a-ZnGeSiInOx (Zn:Ge:Si:In = 42:38:11:9) / ML-r2SCAN+rVV10 (remark: a learned potential made the glass) / Young's modulus 79 GPa
non-crystalline aluminum magnesium phosphorus oxide (Al₀.₆Mg₀.₃₃P₀.₀₇O₁.₄₀₅) / ML-r2SCAN+rVV10 (remark: a learned potential made the glass) / Young's modulus 130 GPa
a-Al-Zr-B (29 at.% Zr and 28 at.% B, balance Al) / ML-r²SCAN (remark: a learned potential made the glass; the modulus is about 15% above a fully relaxed glass's) / Young's modulus 144 GPa
a-W-Mg (12 at.% Mg, balance W) / ML-r²SCAN (remark: a learned potential made the glass; the modulus is about 15% above a fully relaxed glass's) / Young's modulus 191 GPa